Estimated by a model fitted to DFT

[ML-predicted HSE06] zinc-blende SiGe, nearest-neighbor pair of a Li_i interstitial and an extra, interstitial Fe atom, an ordered alloy: neutral binding energy = 0.19 eV
[ML-predicted HSE06] InGaZnO4 (P2/m), calcium atom occupying a gallium site next to lithium replacing a zinc atom, an ordered alloy: binding energy for Ca_Ga(-1) + Li_Zn(0) → Ca_Ga–Li_Zn(-1) = 0.28 eV
[surrogate HSE06] polar orthorhombic HfO2, La on the Hf sublattice adjacent to a single Mn interstitial: energy gain upon La_Hf(-1) + Mn_i(+2) → La_Hf–Mn_i(+1) = 0.65 eV
[ML-estimated HSE06] diamond cubic Si (Fd-3m), Sb on the Si sublattice as a nearest neighbour of a single Cu interstitial: binding energy (positive if they attract) (Fermi level at the valence band's top) = -0.4 eV
[ML-predicted HSE06] diamond-cubic Ge (Fd-3m), As_Ge-Ni_i pair: binding energy (positive if they attract) (As_Ge(+1) + Ni_i(0) → As_Ge–Ni_i(+1)) = -0.01 eV
[ML-estimated hybrid DFT (HSE06)] 4H-SiC (P63mc), defect pair of an interstitial vanadium atom and Bi replacing Si: pairing energy for (Bi_Si-vanadium_i)^2+ from Bi_Si^+ + vanadium_i^+ (positive = bound) = 0.02 eV
[ML-estimated r2SCAN] ZnSe (F-43m), Zr atom at an interstitial site with charge +4, zinc-blende: activation energy for migration = 1.83 eV
[estimated HSE06] rutile GeO2, complex of a Cd atom occupying a Ge site and a Fe interstitial: binding energy (positive if they attract) (between neutral defects) = 5.67 eV